Surrogate-model predictions

Task: estimate the ML-predicted HSE06 result for one P atom in place of a host Hf atom immediately neighbouring a single Ag atom replacing Hf in monoclinic HfO2.
Answer: energy lowering upon pairing, Ag_Hf(-2) + P_Hf(+1) → Ag_Hf–P_Hf(-1) 1.25 eV